Estimated by a model fitted to DFT

hexagonal C (0001)/monoclinic Co2Al9 (101) interface by ML-estimated r2SCAN+rVV10 => work of separation 0.36 J m⁻²
tetragonal SnO2 (110)/trirutile Bi2MgO6 (110) interface by ML-estimated r2SCAN+rVV10 => work of separation 2.72 J m⁻²
bcc Nb (110)/cubic YPd3 (110) interface by ML-estimated r2SCAN+rVV10 => work of separation 3.95 J m⁻²
TiSi2 (010) (Cmcm)/orthorhombic IrGe (001) interface by ML-estimated r2SCAN+rVV10 => work of separation 3.06 J m⁻²